Surrogate-model predictions

## Si-I, Bi_Si-Pd_Si complex
ML-estimated HSE06 results
remark: shallow levels aren't counted
transition level below conduction band (0/-1): 0.26 eV

## monoclinic ZrO2 in P21/c, Ba_Zr-Sc_Zr complex
estimated HSE06 results
remark: shallow levels aren't counted
transition level below conduction band (0/-1): 4.3 eV

## β-Ga2O3, B_Ga-Zn_Ga pair
estimated HSE06 results
remark: shallow levels aren't counted
CBM-referenced depth of ε(0/-1): 2.93 eV